Estimated by a model fitted to DFT

CdF$_2$ (111) (Fm$\bar{3}$m)/SrV$_2$O$_6$ (001) (Pnma) | surrogate r2SCAN+rVV10 | interface separation energy 0.65 J/m²
CaTi$_2$O$_4$ (001) (Cmcm)/ScAlO$_3$ (100) (Pnma) | surrogate r2SCAN+rVV10 (remark: this method failed a lab check: work of separation) | interface separation energy 1.59 J/m²
BaSiO$_3$ (001) (P2$_1$2$_1$2$_1$)/BeO (0001)B (P6$_3$mc) | surrogate r2SCAN+rVV10 | interface separation energy 2.16 J/m²
Fm-3m Cu(100) on P42/n Nb3Si(110) | surrogate r2SCAN+rVV10 | interface separation energy 4.07 J/m²
YSi$_2$ (11$\bar{2}$0) (P6/mmm)/MgI$_2$ (0001) (P$\bar{3}$m1) | surrogate r2SCAN+rVV10 (remark: this method failed a lab check: work of separation) | interface separation energy 0.32 J/m²
Nb$_3$Si$_2$ (100) (P4/mbm)/Sr$_4$As$_2$O (001) (I4/mmm) | surrogate r2SCAN+rVV10 (remark: this method failed a lab check: work of separation) | interface separation energy 1.82 J/m²
PtIn$_2$ (111) (Fm$\bar{3}$m)/NiSb (10$\bar{1}$0) (P6$_3$/mmc) | surrogate r2SCAN+rVV10 | interface separation energy 1.49 J/m²
W$_2$C (111) with a Re (0001) overlayer | surrogate r2SCAN+rVV10 (remark: this method has passed no lab check, and failed one on pairs that react) | work of interfacial separation per unit area 4.44 J/m²
NbAs (103) (I4$_1$md)/CuInS$_2$ (101) (I$\bar{4}$2d) | surrogate r2SCAN+rVV10 (remark: this method failed a lab check: work of separation) | interface separation energy 0.84 J/m²
PtTe$_2$ (0001) (P$\bar{3}$m1)/Sr$_2$Si (100) (Pnma) | surrogate r2SCAN+rVV10 (remark: this method failed a lab check: work of separation) | interface separation energy 0.97 J/m²
P63/mmc Ru(0001) on C2/c Pd5B2(201) | surrogate r2SCAN+rVV10 | interface separation energy 3.82 J/m²
V$_3$B$_2$ (201) (P4/mbm)/NiAl (110) (Pm$\bar{3}$m) | surrogate r2SCAN+rVV10 | interface separation energy 4.52 J/m²
MgAu (111) (Pm$\bar{3}$m)/Zr$_5$Si$_3$ (0001) (P6$_3$/mcm) | surrogate r2SCAN+rVV10 | interface separation energy 3.26 J/m²
Li (100) (Im$\bar{3}$m)/TaGe$_2$ (0001) (P6$_2$22) | surrogate r2SCAN+rVV10 | interface separation energy 1.94 J/m²
Pm-3m ScRh3(111) on P42/mnm TiO2(110) | surrogate r2SCAN+rVV10 (remark: this method failed a lab check: work of separation) | interface separation energy 1.58 J/m²
TmAu (111) (Pm$\bar{3}$m)/Au (110) (Fm$\bar{3}$m) | surrogate r2SCAN+rVV10 | interface separation energy 3.41 J/m²
cubic Ar(111)/rhombohedral BaSnF6(11-20) interface | surrogate r2SCAN+rVV10 | interface separation energy 0.15 J/m²
C2/m TaTe2(20-1) on P-3m1 TiTe2(0001) | surrogate r2SCAN+rVV10 | interface separation energy 0.36 J/m²
Ta$_2$B (101) (I4/mcm)/MoSi$_2$ (110) (I4/mmm) | surrogate r2SCAN+rVV10 | interface separation energy 4.28 J/m²
LaS (100) (Fm$\bar{3}$m)/AlAs (110) (F$\bar{4}$3m) | surrogate r2SCAN+rVV10 (remark: this method failed a lab check: work of separation) | interface separation energy 0.93 J/m²
BaTe$_2$ (101) (I4/mcm)/MgGeAs$_2$ (100) (I$\bar{4}$2d) | surrogate r2SCAN+rVV10 | interface separation energy 0.92 J/m²
Sr (10$\bar{1}$1) (P6$_3$/mmc)/HfO$_2$ (10$\bar{1}$) (P2$_1$/c) | surrogate r2SCAN+rVV10 (remark: this method failed a lab check: work of separation) | interface separation energy 1.37 J/m²
TiTc (100) (Pm$\bar{3}$m)/TiAl$_3$ (001) (I4/mmm) | surrogate r2SCAN+rVV10 | interface separation energy 4.6 J/m²
Cu$_2$ZnSiS$_4$ (010) (Pmn2$_1$)/MgCl$_2$ (0001) (P$\bar{3}$m1) | surrogate r2SCAN+rVV10 | interface separation energy 0.23 J/m²
SrTl (100) (Pm$\bar{3}$m)/ScPt$_3$ (100) (Pm$\bar{3}$m) | surrogate r2SCAN+rVV10 | interface separation energy 3.21 J/m²
MoGe$_2$ (101) (Pnma)/Sc$_4$C$_3$ (110) (I$\bar{4}$3d) | surrogate r2SCAN+rVV10 (remark: this method failed a lab check: work of separation) | interface separation energy 2.69 J/m²
Ta$_2$B (101) (I4/mcm)/CsPbF$_3$ (100) (Pm$\bar{3}$m) | surrogate r2SCAN+rVV10 (remark: this method failed a lab check: work of separation) | interface separation energy 1.99 J/m²
Sc$_5$Ge$_3$ (10$\bar{1}$0) (P6$_3$/mcm)/HfN (100) (Fm$\bar{3}$m) | surrogate r2SCAN+rVV10 | interface separation energy 2.35 J/m²
Ag$_2$F (01$\bar{1}$1) (P$\bar{3}$m1)/GaSe (0001) (P$\bar{6}$m2) | surrogate r2SCAN+rVV10 (remark: this method failed a lab check: work of separation) | interface separation energy 0.59 J/m²
TmAu (111) (Pm$\bar{3}$m)/Na$_2$Se (111) (Fm$\bar{3}$m) | surrogate r2SCAN+rVV10 (remark: this method failed a lab check: work of separation) | interface separation energy 1.07 J/m²
PtO$_2$ (100) (Pnnm)/Bi$_2$S$_3$ (100) (Pnma) | surrogate r2SCAN+rVV10 | interface separation energy 1.32 J/m²
YZn (110) (Pm$\bar{3}$m)/RuAl (100) (Pm$\bar{3}$m) | surrogate r2SCAN+rVV10 | interface separation energy 4.97 J/m²